Surrogate-model predictions

Task: estimate the ML-r2SCAN+rVV10 result for Pnma PtGe(011) on Fm-3m Ag(110).
Answer: work of separation W_sep 1.79 J m⁻²